{"compound": "amorphous SiO2–HfO2 dielectric stack incorporating a layer of Ta–La–O with cation fractions of 75% Ta and 25% La", "method": "ML-r2SCAN meta-GGA", "remark": "a learned potential made the glass; this method failed a lab check; the HfO2 is largely crystalline", "Vth change [V]": -0.264}
{"compound": "Mo5N29Ti25", "space_group": "P4/m, no. 83", "system": "neutral missing N atom (v_N), nitrogen chemical potential at its upper limit", "method": "ML-r2SCAN meta-GGA", "formation energy E_f [eV]": 0.74}